Surrogate-model predictions

With estimated HSE06, we obtain for the complex formed by a Re-on-Zr substitution and a Ca-on-Zr substitution in m-zirconia (remark: shallow levels aren't counted) a (2-/3-) charge transition level below the CBM of 0.08 eV.